# Estimates from a network trained on simulations for real and hypothetical materials (not calculations)

monolayer Sb2Te3 on Cu3Au(111) by ML-r2SCAN+rVV10 with HSE06 band edges (remark: this method failed a lab check) -> electron barrier -0.26 eV
Al0.25Ga0.75As0.75P0.25–AlGaAs (Al fraction 0.1875) heterointerface, strained to GaAs (001) by ML-HSE06 with spin–orbit coupling (remark: this method failed a lab check) -> hole barrier from the first layer into the second -0.11 eV
Zr3Ta intermetallic [No. 146] by ML-r²SCAN -> estimated band gap 0.00 eV
Ca2Dy2O5/InSb interface by ML-r2SCAN with hybrid band edges (remark: a learned potential made the glass; this method failed a lab check; 4f levels left out) -> electron barrier 2.83 eV
NbCrN on AlN(0001) by ML-r2SCAN with HSE06 band edges (remark: this method failed a lab check) -> electron barrier 2.95 eV
Nb(110) contact to ZnAl2O4(100) by ML-r2SCAN+rVV10 with HSE06 band edges (remark: this method failed a lab check) -> electron barrier 1.97 eV
P21/c Ba3P14(010) on Fm-3m NaF(100) by ML-r2SCAN+rVV10 (remark: this method failed a lab check) -> work of separation 0.18 J/m²
Ru3Ni3In2 intermetallic [No. 160] by ML-r²SCAN -> plasma frequency 3.17 eV
HfO2/crystalline AlW interface, with 2 interfacial O atoms per nm² by ML-r²SCAN (remark: a learned potential made the glass) -> unrelaxed work of separation 3.08 J/m²
Tm5Bi3 intermetallic [No. 62] by ML-r2SCAN+rVV10 -> formation energy -0.79 eV per atom
Ra2SeS (02-21) [No. 166] by ML-r2SCAN+rVV10 -> surface energy 0.59 J/m²
Hf0.7Ta0.3O1.31N0.56/4H-SiC interface by ML-r2SCAN with hybrid band edges (remark: a learned potential made the glass; this method failed a lab check) -> electron barrier -0.11 eV
amorphous SiO2/HfO2 interface modified by an oxide layer of 75 at.% Sc and 25 at.% Sn on a cation basis by ML-r²SCAN (remark: a learned potential made the glass; this method failed a lab check; the HfO2 is largely crystalline) -> threshold shift -0.148 V
melt-quenched amorphous zirconium-silicon-selenium (13 at.% Zr, 26 at.% Si and 61 at.% Se) by ML-r2SCAN+rVV10 (remark: a learned potential made the glass) -> density 3.76 g/cm³
ThSe2(101) covered by cubic C(100) by ML-r2SCAN+rVV10 with HSE06 band edges -> valence offset (film less substrate) -0.49 eV
bismuth tantalum selenide Bi4Ta2Se11 [No. 14], (021) facet by an ML model of the study of adsorption in HSE06 (starting from r2SCAN's structures) -> adsorption energy of OH by HSE06 0.81 eV
vanadium nickel silicide VNi14Si [No. 12] by ML-r²SCAN -> bulk modulus 224 GPa
Li2(SeO3)2(SeO4) [No. 36], N at the O position (NO) by ML-r2SCAN+rVV10 with HSE06 band edges (remark: further charges may be stable) -> transition level above valence band (+1/0) 1.80 eV
copper chromium tin selenide CuCrSnSe3 [No. 62] by ML-HSE -> estimated band gap 0.72 eV
yttrium scandium selenide YScSe3 [No. 62] by ML-r²SCAN -> estimated band gap 1.50 eV
melt-quenched amorphous Al-Ti-Y-O (cation ratio Al:Ti:Y = 51:33:16) by ML-r2SCAN+rVV10 (remark: a learned potential made the glass) -> Young's modulus 135 GPa
Ga2S3 (gallium(III) sulfide) [No. 9] by ML-DD-RSH-CAM with spin-orbit coupling -> estimated band gap 3.56 eV
melt-quenched amorphous Hf-doped MgO (21 cation % Hf) by ML-r2SCAN+rVV10 (remark: a learned potential made the glass) -> Young's modulus 133 GPa
β-Al0.5In0.25Ga1.25O3/β-Al1.25In0.5Ga0.25O3 on β-AlIn0.25Ga0.75O3(−201) by an ML model of a dielectric-dependent hybrid with spin–orbit coupling (remark: this method failed a lab check) -> hole barrier from the first layer into the second 0.04 eV
LuNi4Cd intermetallic [No. 216] by ML-GGA-PBEsol -> phonon-limited resistivity at 300 K 11.6 μΩ cm
zinc lead sulfide Zn16Pb4S21 [No. 10] by ML-r²SCAN -> electron effective mass 1.18 electron masses
YMg3Ir intermetallic [No. 11] by ML-r²SCAN -> formation energy -0.39 eV per atom
CoFe2 intermetallic [No. 191] by ML-r2SCAN, quasi-harmonic to first order -> mean linear thermal expansion at 300 K by r2SCAN 10.3 10⁻⁶/K
cubic ZnS(110) on AgCoO2(0001) by ML-r2SCAN+rVV10 (remark: this method failed a lab check) -> work of separation 1.13 J/m²
MgPdAg14 [Amm2] by ML-r²SCAN -> shear modulus 30.7 GPa
AgAlO2(10-10) covered by SrO(100) by ML-r2SCAN+rVV10 with HSE06 band edges -> valence offset (film less substrate) 1.22 eV
Zr(0001) contact to NaI(110) by ML-r2SCAN+rVV10 with HSE06 band edges (remark: this method failed a lab check) -> electron barrier 0.78 eV